Machine-learning estimates, not calculations

- Sn(110)/WSe2(0001) interface: estimated r²SCAN+rVV10 (remark: this method failed a lab check: work of separation) ideal work of separation 0.36 J m-2